- melt-quenched amorphous S-Te-Sb-Si (20 at.% Te, 19 at.% Sb and 18 at.% Si, balance S): an ML model of a learned potential density 3.47 g/cm³
- melt-quenched amorphous S-Te-Si-Se-As (28 at.% Te, 9 at.% Si, 8 at.% Se and 5 at.% As, balance S): an ML model of a learned potential density 3.50 g/cm³
- melt-quenched amorphous Te-As-Si (13 at.% As and 12 at.% Si, balance Te): an ML model of a learned potential density 5.16 g/cm³
- melt-quenched amorphous SiSrTaTiON (26 at.% Si, 6.2 at.% Sr, 3.9 at.% Ta, 2.7 at.% Ti, 36.7 at.% O and 24.5 at.% N): an ML model of a learned potential density 3.69 g/cm³
- amorphous Si44La42Sr11Y3 oxynitride with 15% N: an ML model of a learned potential density 4.70 g/cm³
- amorphous Sb74Ti26 oxide: an ML model of a learned potential density 4.39 g/cm³
- melt-quenched amorphous titanium tellurium aluminum oxide (Ti0.57Te0.24Al0.19O1.905): an ML model of a learned potential density 4.19 g/cm³
- melt-quenched amorphous SiAlYON (26.5 at.% Si, 6.2 at.% Al, 3.6 at.% Y, 55.4 at.% O and 8.3 at.% N): an ML model of a learned potential density 2.72 g/cm³
- melt-quenched amorphous Te-Ga-Ge-Si (27 at.% Ga, 17 at.% Ge and 6 at.% Si, balance Te): an ML model of a learned potential density 4.99 g/cm³
- amorphous Sb11Se89: an ML model of a learned potential density 4.42 g/cm³
- amorphous Ga58La42 oxide: an ML model of a learned potential density 5.15 g/cm³
- melt-quenched amorphous Ge-Se (49 at.% Se, balance Ge): an ML model of a learned potential density 4.63 g/cm³
- melt-quenched amorphous S-As-Sb-Ga (27 at.% As, 24 at.% Sb and 10 at.% Ga, balance S): an ML model of a learned potential density 4.37 g/cm³
- melt-quenched amorphous S-As-Te-Si (31 at.% As, 19 at.% Te and 15 at.% Si, balance S): an ML model of a learned potential density 3.38 g/cm³
- amorphous Y58Si34Al8 oxide: an ML model of a learned potential density 4.18 g/cm³
- amorphous Ga45S23Te32: an ML model of a learned potential density 4.54 g/cm³